ML estimates for known or invented materials (not first-principles results):

- SrMgTe₂O₈ [#63]: ML-hybrid DFT (HSE06) electronic dielectric constant 3.28
- Ag₂CS₃ [#11], (100) facet, from the bulk band edges: ML-hybrid DFT (HSE06) valence band maximum below the vacuum level 5.63 eV
- c-BN(110) contacted by HfPt₃: ML-r2SCAN with HSE06 band edges (remark: this method failed a lab check) electron Schottky barrier 2.94 eV
- CsNi₃FeO₈ [#166], (0001) facet: ML-r2SCAN+U valence band maximum below the vacuum level 3.38 eV
- CaZr(AsO₄)₂ [#12], calcium vacancy defect (Vac_Ca), under the most favorable growth conditions for the defect: ML-r2SCAN with HSE06 band edges (remark: further charges may be stable) formation energy with the Fermi level at midgap 1.71 eV
- Li₅NbO₅ [#12], temperature: 300 K: ML-DFT (r2SCAN) k_L (no isotope scattering) 4.3 W/m-K
- AlAs₁₋ₓPₓ (x = 0.3125)/In₀.₁₂₅Al₀.₀₆₂₅Ga₀.₈₁₂₅As₀.₁₈₇₅P₀.₈₁₂₅ (substrate: Al₀.₅₆₂₅Ga₀.₄₃₇₅P(001)): ML-HSE06 + SOC (remark: this method failed a lab check) conduction band discontinuity ΔE_c (positive if higher in the second layer) 0.47 eV
- Al₀.₀₆₂₅Ga₀.₉₃₇₅As₀.₄₃₇₅Sb₀.₅₆₂₅/InₓGa₁₋ₓAs (x = 0.3125) (substrate: InAs(110)): ML-HSE06 + SOC (remark: this method failed a lab check) conduction band discontinuity ΔE_c (positive if higher in the second layer) -0.53 eV
- TlAg₃ZrTe₄ [#215]: ML-DFT (r2SCAN) direction-averaged phonon thermal conductivity of the isotopically pure crystal at room temperature from the Boltzmann transport equation with r2SCAN 0.46 W/m-K
- Cu₂AgAu₂Ga₂ [#12], (001) facet: ML-RPBE adsorption energy of CO calculated with the RPBE functional -0.10 eV
- amorphous Si74C26 oxynitride with 42% N: ML-r2SCAN with HSE06's shift (remark: a learned potential made the glass; this method failed a lab check) predicted Tauc gap 4.48 eV
- Sr7Li2Hf7Te7O43 [P-4m2]: ML-hybrid DFT (HSE06) electronic dielectric constant 3.51
- CrHfO4(OH)2 [P-1]: ML-DFT (r2SCAN) effective hole mass 4.0 m_e
- CdC2O2N2H6I2 [P-1]: ML-hybrid DFT (HSE06) predicted energy band gap 4.10 eV
- Fm3̄m BaF₂(110) grown on P2₁3 RuSi(110): ML-r2SCAN+rVV10 with HSE06 band edges valence band discontinuity ΔE_v (positive if higher in the film) -5.11 eV
- PdTe₂ contact to MoSe₂ monolayer: ML-r2SCAN+rVV10 with HSE06 band edges (remark: this method failed a lab check) electron Schottky barrier 0.92 eV
- SrGeSi₃O₉ [#188], Vac_Sr migration, ion charge: 2, path: the easiest: ML-HSE06 on a learned potential's paths migration barrier 1.87 eV
- BaAuGaGe₂ [#119], Auᵢ diffusion, path: the easiest: ML-r2SCAN on a learned potential's paths migration barrier 0.31 eV
- Ga₂AsSb(001) contacted by TiIr: ML-DFT (r2SCAN) interface energy 0.76 J/m2
- HfSc₂MnSe₃S₃ [#2]: ML-DFT (r2SCAN) (remark: without LO-TO splitting) highest optical phonon frequency at Γ 327 cm^-1
- melt-quenched amorphous Si₀.₉Sr₀.₁O₁.₁₁₄N₀.₅₂₄: ML-DFT (r2SCAN) (remark: a learned potential made the glass) predicted gap with tail states 3.49 eV
- BeSnAs₂ [#122], antimony dopant on a tin site (Sb_Sn), under the most favorable growth conditions for the defect: ML-r2SCAN with HSE06 band edges (remark: further charges may be stable) formation energy with the Fermi level at midgap 0.90 eV
- Ag₃Ge₂AsPt₁₅ [#132]: ML-DFT (r2SCAN) predicted energy band gap 0.00 eV
- Mg₄ThN₄ [#87], neutral nitrogen vacancy defect (Vac_N), N-rich limit: ML-DFT (r2SCAN) energy of formation 2.94 eV
- KYP₂Se₇ [#5]: ML-r2SCAN+rVV10 conduction-band effective mass 0.60 m_e
- ErAl₂V₃Pd₁₃ [#156]: ML-DFT (r2SCAN) intrinsic resistivity at 300 K 58 μΩ cm
- I4̄2m Zr₃GeO₈(001) grown on Cmce BaSiN₂(010), coincidence cell 2: ML-r2SCAN+rVV10 with HSE06 band edges valence band discontinuity ΔE_v (positive if higher in the film) -4.71 eV
- WS₂ monolayer–Hf₀.₆B₀.₄O₁.₈ interface: ML-r2SCAN with hybrid band edges (remark: a learned potential made the glass; this method failed a lab check) CBO (insulator minus the semiconductor) 2.03 eV
- melt-quenched amorphous Zn₈Ge₁₂As₈₀ (at.%): ML-r2SCAN+rVV10 (remark: a learned potential made the glass) dens. 4.92 g/cm3
- YPd5B2 [Immm], (103) surface: an ML model of the study of adsorption in HSE06+D4 (starting from r2SCAN's structures) E_ads(H) from HSE06+D4 -0.65 eV
- LiLu(CO₃)₂ [#148]: ML-DFT (r2SCAN) (remark: without LO-TO splitting) highest optical phonon frequency at Γ 1481 cm^-1
- CrAgP₂S₆ (2L): ML-r2SCAN+rVV10 (remark: this method failed a lab check) reversible work of separation per unit interface area 0.252 J/m2